Estimates from a network trained on simulations for real and hypothetical materials (not simulated directly)

Formula & Space group & Theory & Resistivity times mean free path [×10⁻¹⁶ Ω m²] \\
\hline
trigonal Sr$_{14}$ScTe$_{23}$ & P3m1, no. 156 & ML-r²SCAN+rVV10 & 93 \\
tetragonal La$_{12}$Cu$_3$Ga & P4/mmm, no. 123 & ML-r²SCAN & 17 \\
Zr6IrZn2 & P-62m & ML-r²SCAN & 14 \\
tetragonal Ti$_4$SeBi$_2$ & I4/mcm, no. 140 & ML-r²SCAN & 30 \\
orthorhombic GaAu$_6$Zn$_5$ & Immm, no. 71 & ML-r²SCAN & 10 \\
rhombohedral Ga$_{39}$Ni$_2$AgRu$_6$Au & R3m, no. 160 & ML-r²SCAN & 29 \\
PdPt4Au & P21/c & ML-r²SCAN & 7 \\
monoclinic Dy$_2$Ru$_2$Sn & C2/c, no. 15 & ML-r²SCAN & 50 \\
hexagonal Sr$_2$Li$_2$TiGa$_8$Pd & P-6m2, no. 187 & ML-r²SCAN & 24 \\
monoclinic Y$_5$Al$_2$Sn$_5$ & C2/m, no. 12 & ML-r²SCAN & 29 \\
trigonal Li$_{13}$Ge$_5$ & P-3m1, no. 164 & ML-r²SCAN & 31 \\
monoclinic PdMgTe$_4$ & C2/m, no. 12 & ML-r²SCAN+rVV10 & 22 \\
tetragonal BaCoAl$_6$ & P4/mmm, no. 123 & ML-r²SCAN & 16 \\
SrSn9Ge2 & I41/amd & ML-r²SCAN & 32 \\
tetragonal Ba$_2$In$_4$Zn$_3$Ge & P-4m2, no. 115 & ML-r²SCAN & 22 \\
monoclinic Nb$_{12}$AuGa$_3$ & C2/c, no. 15 & ML-r²SCAN & 16 \\
hexagonal Zr$_2$W$_3$Re & P6$_3$/mmc, no. 194 & ML-r²SCAN & 15 \\
MgPt2Ga & I4/mmm & ML-r²SCAN & 12 \\
Au4WMn5 & P4/mmm & ML-r²SCAN & 17 \\
rhombohedral Ni$_2$Sc$_3$Al$_2$ & R3m, no. 160 & ML-r²SCAN & 25 \\
orthorhombic ScPdRuP$_2$ & Cmcm, no. 63 & ML-r²SCAN & 18 \\
monoclinic Sr$_6$NTe$_5$ & C2/m, no. 12 & ML-r²SCAN+rVV10 & 89 \\
MgAg3Hg2Bi7Sb3 & P-4m2 & ML-r²SCAN+rVV10 & 26 \\
monoclinic LiBi$_4$ & P2$_1$/c, no. 14 & ML-r²SCAN+rVV10 & 32 \\
monoclinic Mg$_2$Be$_7$Fe$_4$Ni$_5$ & C2/m, no. 12 & ML-r²SCAN & 16 \\
rhombohedral BaCaMg$_2$In$_4$ & R-3m, no. 166 & ML-r²SCAN & 33 \\
orthorhombic Li$_3$Sr$_3$Ag & Imm2, no. 44 & ML-r²SCAN & 22 \\
monoclinic Ca$_8$Bi$_3$Sb$_3$ & C2, no. 5 & ML-r²SCAN+rVV10 & 42 \\
orthorhombic SrAg$_2$In$_2$ & Pnma, no. 62 & ML-r²SCAN & 18 \\
tetragonal Ca$_2$Ni$_7$AlP$_3$ & I-4m2, no. 119 & ML-r²SCAN & 17 \\
tetragonal VMnFe$_2$ & P4/mmm, no. 123 & ML-r²SCAN & 10 \\
rhombohedral TaV$_2$Ga$_2$ & R3, no. 146 & ML-r²SCAN & 21 \\